Machine-learning estimates, not calculations

Hf on Ga's site next to I on O's site in beta-Ga2O3 (space group C2/m) was studied in surrogate HSE06, where its binding energy (positive if they attract) (Fermi level at the host's own trapped hole's level) equals -1.1 eV.
Within estimated HSE06, the Mn-Na pair (Mn(i)–Na(i)) in Si (silicon) is found to have a binding energy (positive if they attract) (Mn_i(0) + Na_i(+1) → Mn_i–Na_i(+1)) of 0.26 eV.
The N-Be pair (N(O)–Be(i)) in α-tin monoxide was studied in estimated HSE06, where its binding energy (positive if they attract) (between neutral defects) equals 1.58 eV.
The Te-F pair (Te(N)–F(i)) in GaN (gallium nitride) was studied in surrogate HSE06, where its binding energy (positive if they attract) (Te_N(+1) + F_i(-1) → Te_N–F_i(0)) equals 0.88 eV.
Within ML-estimated HSE06, C on Si's site next to interstitial F in 3C-SiC (space group F-43m) is found to have a binding energy (positive if they attract) (Fermi level at mid-gap) of 0.65 eV.
The Se-Cu pair (Se(O)–Cu(i)) in HfO2 (hafnium oxide) (space group Pca2_1, no. 29) was studied in ML-estimated HSE06, where its binding energy (positive if they attract) (Se_O(+4) + Cu_i(+2) → Se_O–Cu_i(+6)) equals -1.11 eV.
The Cd-Sr pair (Cd(Al)–Sr(Al)) in AlN (aluminum nitride) was studied in ML-HSE06, where its binding energy (positive if they attract) (Cd_Al(-1) + Sr_Al(0) → Cd_Al–Sr_Al(-1)) equals 0.27 eV.
The Y-Mn pair (Y(Ga)–Mn(i)) in InGaZnO4 (IGZO) (space group P2/m, no. 10) (an ordered alloy) was studied in ML-predicted HSE06, where its binding energy (positive if they attract) (Y_Ga(0) + Mn_i(+4) → Y_Ga–Mn_i(+4)) equals 0.04 eV.
Within estimated HSE06, N on O's site next to S on O's site in wurtzite ZnO (space group P63mc) is found to have a binding energy (positive if they attract) (N_O(-1) + S_O(0) → N_O–S_O(-1)) of -0.02 eV.
Within ML-predicted HSE06, the Cd-In pair (Cd(Hf)–In(Si)) in HfSiO4 (hafnium silicate) (space group I4_1/amd, no. 141) is found to have a binding energy (positive if they attract) (Fermi level at the conduction band's bottom) of -0.66 eV.
The Mn-vacancy pair (Mn(Ga)–V(Ga)) in GaAs (gallium arsenide) was studied in ML-HSE06, where its binding energy (positive if they attract) (between neutral defects) equals 0.38 eV.
Within estimated HSE06, the Si-Co pair (Si(Ge)–Co(i)) in rutile germanium dioxide (space group P4_2/mnm, no. 136) is found to have a binding energy (positive if they attract) (Si_Ge(0) + Co_i(+2) → Si_Ge–Co_i(+2)) of 0.16 eV.
The Fe-Te pair (Fe(Cd)–Te(i)) in CdTe (cadmium telluride) was studied in ML-HSE06, where its binding energy (positive if they attract) (Fe_Cd(0) + Te_i(+2) → Fe_Cd–Te_i(+2)) equals 0.5 eV.
Within ML-HSE06, Mg on Ge's site next to interstitial Co in diamond-cubic Ge (space group Fd-3m) is found to have a binding energy (positive if they attract) (Fermi level at the conduction band's bottom) of 0.82 eV.
The Ba-Y pair (Ba(Zr)–Y(Zr)) in monoclinic zirconia was studied in surrogate HSE06, where its binding energy (positive if they attract) (between neutral defects) equals 0.66 eV.
Within estimated HSE06, interstitial H next to interstitial Na in Si2N2O (space group Cmc21) is found to have a binding energy (positive if they attract) (H_i(+1) + Na_i(+1) → H_i–Na_i(+2)) of -0.61 eV.